Estimates for ideal, clean interfaces

Calculations on Be(0001) on Ta-ended Ta2N(0001) (ε-Fe2N structure) with surrogate r²SCAN+rVV10 (remark: this method has passed no lab check, and failed one on pairs that react) yield a work of separation of 4.69 J/m².
With surrogate r²SCAN+rVV10, we obtain for a film of FePt(101) [P4/mmm] on Nb2AlC(10-10) [P63/mmc] a work of separation of 2.46 J/m².